Machine-learning estimates, not calculations

Task: estimate the ML-r²SCAN result for B migration by the vacancy mechanism in GaSb [F-43m] (zinc-blende, on Ga's site, paired with a vacancy of Ga, charge +1).
Answer: migration barrier 1.86 eV

Q: What does ML-HSE give for the N_O–Na_Hf pair in ordered Hf0.5Zr0.5O2 [Pc, No. 7] (an ordered alloy)?
A: The Eb for N_O[3+] + Na_Hf[3−] -> (N_O–Na_Hf)[0] (positive = bound) is 2.57 eV.

Q: What does ML-HSE give for the C_Si–Y_Si pair in alpha-quartz silica?
A: The Eb for C_Si[0] + Y_Si[0] -> (C_Si–Y_Si)[0] (positive = bound) is 1.52 eV.

Task: estimate the surrogate HSE result for the Al_Si–Be_Si pair in β-silicon nitride [P63/m, No. 176] (remark: shallow levels aren't counted).
Answer: acceptor ionization energy (0/−) 0.58 eV

Q: What does ML-HSE give for the Lu_La–Ni_i pair in hexagonal lanthana?
A: The Eb for EF at midgap (positive = bound) is 0.28 eV.

Task: estimate the ML-estimated HSE result for Al on Sc's site next to Na on Sc's site in cubic Sc2O3 [Ia-3].
Answer: Eb for Al_Sc[0] + Na_Sc[2−] -> (Al_Sc–Na_Sc)[2−] (positive = bound) 0.27 eV

Task: estimate the ML-HSE result for the Cd_Si–O_C pair in beta-silicon carbide.
Answer: Eb for neutral pair from neutral constituents (positive = bound) 5.72 eV

Task: estimate the ML-predicted HSE result for the Sc_Al–Na_i pair in corundum (aluminum oxide) (remark: shallow levels aren't counted).
Answer: ε(+/−) − Ev 7.02 eV